Output of a DFT surrogate for materials that may not exist:

BaCa2MgSe4 (C2221) by ML-r²SCAN => electron DOS mass mde 0.57 m₀
Na2GaAlTe4 (I-4) by ML-r²SCAN+rVV10 => electron DOS mass mde 0.72 m₀
Ca2YNbS6 (P2_1/c) by ML-r²SCAN => electron DOS mass mde 1.18 m₀
Cs2Li2NpTe4 (P-3m1) by ML-r²SCAN+rVV10 => electron DOS mass mde 8.0 m₀
Fe2SnI6ClF (P-1) by ML-r²SCAN+U+rVV10 => electron DOS mass mde 8.6 m₀
CsSrFe2I8 (P-1) by ML-r²SCAN+U+rVV10 => electron DOS mass mde 10.3 m₀
Sr2CrUO6 (Fm-3m) by ML-r²SCAN+U => electron DOS mass mde 12.6 m₀
B11H17ClPd (P-1) by ML-r²SCAN+rVV10 => electron DOS mass mde 7.9 m₀